Estimated by a model fitted to DFT

1. I-42d AgInSe2(110) on P63/mmc WSe2(0001): surrogate r²SCAN+rVV10 work of separation per unit area 0.23 J/m^2